Estimated by a model fitted to DFT

cubic BN, first-neighbour pair formed by a single Ni interstitial and substitutional Si on the B site
functional: ML-estimated HSE06
binding energy (positive if they attract) (Fermi level at the conduction band's bottom): 2.81 eV

rutile TiO2 (P42/mnm), Fe on Ti's site next to interstitial Li
functional: surrogate HSE06
neutral complex dissociation energy: 2.57 eV

cuprite (Cu2O), Al substituting for Cu paired with a vacant O site
functional: surrogate HSE06
binding energy (Fermi level at the conduction band's bottom): -0.02 eV

Si2N2O (Cmc21), Li on Si's site next to Te on O's site
functional: ML-estimated HSE06
neutral complex dissociation energy: 4.77 eV

wurtzite GaN, Na substituting for Ga with Sn on the Ga sublattice as its nearest neighbour
functional: ML-estimated HSE06
binding energy associated with Na_Ga(-1) + Sn_Ga(+1) → Na_Ga–Sn_Ga(0): 0.6 eV

tungstenite (WS2) (P63/mmc), B_W-N_i complex
functional: ML-HSE06
binding energy with pair and constituents neutral: 2.09 eV

zinc-blende InP (F-43m), Sr on the In sublattice and F on the P sublattice on neighbouring sites
functional: ML-HSE06
charge-conserving binding energy for F_P(0) + Sr_In(-1) → F_P–Sr_In(-1): 1.17 eV

zinc-blende GaAs, nearest-neighbour configuration of a single Al atom replacing Ga and an empty As lattice site
functional: surrogate HSE06
pair binding energy for a Fermi level at the conduction band's bottom: 0.11 eV

monoclinic HfO2, B_Hf-Be_Hf complex
functional: ML-estimated HSE06
Fermi-level-dependent binding energy at the conduction band's bottom: -0.42 eV

4H-SiC, Ag on Si's site next to interstitial Li
functional: surrogate HSE06
binding energy associated with Ag_Si(-1) + Li_i(+1) → Ag_Si–Li_i(0): 1.29 eV

HfZrO4 (Pc), substitutional Mn on the Zr site directly beside substitutional Na on the Zr site, an ordered alloy
functional: ML-HSE06
charge-conserving binding energy for Mn_Zr(+1) + Na_Zr(0) → Mn_Zr–Na_Zr(+1): 0.7 eV

β-Ga2O3, Cr_i defect paired with the Sn-on-Ga substitution at nearest-neighbour distance
functional: estimated HSE06
fixed-charge binding energy (q = +3): -0.86 eV

wurtzite AlN (P63mc), single Ca atom replacing Al and one Co atom in an interstitial position side by side
functional: ML-predicted HSE06
binding energy with the Fermi level at the valence band's top: 0.66 eV

alpha-Al2O3 (R-3c), Li on Al's site next to interstitial vanadium (V, which isn't a vacancy)
functional: estimated HSE06
binding energy (positive if they attract) (Li_Al(-1) + vanadium_i(+3) → Li_Al–vanadium_i(+2)): 2.6 eV

c-Si, C_i-Fe_i complex
functional: ML-estimated HSE06
binding energy when E_F lies at the conduction band's bottom: 1.47 eV

diamond, first-neighbour pair formed by one Li atom in an interstitial position and one Ge atom in place of a host C atom
functional: estimated HSE06
energy gain upon Ge_C(0) + Li_i(0) → Ge_C–Li_i(0): 0.67 eV

crystalline InGaZnO4, with Ga and Zn ordered in rows, Mn on Ga's site next to Zr on Ga's site
functional: ML-predicted HSE06
binding energy of the neutral pair: 0.19 eV

bulk 2H-MoS2, lutetium atom occupying a molybdenum site next to interstitial nickel
functional: estimated HSE06
binding energy (attraction positive) for Lu_Mo(-1) + Ni_i(+1) → Lu_Mo–Ni_i(0): 0.54 eV

monoclinic ZrO2, As_Zr-Y_Zr pair
functional: surrogate HSE06
binding energy with the Fermi level at the conduction band's bottom: -0.35 eV

alpha-quartz GeO2, Al_Ge-S_O complex
functional: surrogate HSE06
binding energy (positive if they attract) (Al_Ge(+1) + S_O(+2) + h⁺ → Al_Ge–S_O(+4)): 3.17 eV

zinc-blende ZnS, Cl replacing a S atom next to N in place of one S atom
functional: surrogate HSE06
binding energy (positive if they attract) (between neutral defects): 3.64 eV

beta-Si3N4, interstitial H next to interstitial Na
functional: ML-predicted HSE06
binding energy (positive if they attract) (H_i(+1) + Na_i(+1) → H_i–Na_i(+2)): -0.57 eV

cubic GaP, Ba substituting for Ga and the F_P substitutional defect on neighbouring sites
functional: estimated HSE06
binding energy (positive if they attract) (between neutral defects): 2.72 eV

ZrSiO4 (I41/amd), Cd on Si's site next to interstitial F
functional: ML-estimated HSE06
reaction energy gain for Cd_Si(0) + F_i(+1) → Cd_Si–F_i(+1): 1.12 eV

wurtzite ZnO, F occupying one O site directly beside Nb substituting for Zn
functional: ML-estimated HSE06
neutral binding energy: -0.64 eV

tetragonal SrTiO3, Hf atom occupying a Sr site paired with a missing Sr atom
functional: estimated HSE06
binding energy of the complex formed via Hf_Sr(+1) + v_Sr(-2) → Hf_Sr–v_Sr(-1): 0.09 eV

hafnon, HfSiO4, Be-on-Hf substitution and the Ta_Hf substitutional defect on neighbouring sites
functional: ML-estimated HSE06
energy gain upon Be_Hf(-2) + Ta_Hf(-1) → Be_Hf–Ta_Hf(-3): -0.33 eV

quartz (SiO2) (P3221), V_O vacancy beside tin on the silicon site
functional: surrogate HSE06
reaction energy gain for Sn_Si(0) + v_O(+2) → Sn_Si–v_O(+2): 1.24 eV